# Learned estimates of DFT results for possibly hypothetical materials (not calculations)

Calculations on triclinic Ge8H16N2O8S2 (space group P-1) with ML-r2SCAN+rVV10 yield an energy spacing of the two uppermost valence bands of 0.210 eV.
Calculations on AgBCl4 (space group P-42c) with ML-r2SCAN+rVV10 yield an energy spacing of the two uppermost valence bands of 0.026 eV.
Calculations on spinel CdSc2S4 with ML-r²SCAN yield an energy spacing of the two uppermost valence bands of 0.000 eV.
With ML-r2SCAN+rVV10, we obtain for monoclinic Mn3ZrS5 (space group Cm) an energy spacing of the two uppermost valence bands of 0.196 eV.